BGeLiO₄ (I4̄), point defect F_O; ML-r2SCAN with HSE06 band edges (remark: further charges may be stable); (0/-) acceptor level above the valence band: 4.82 eV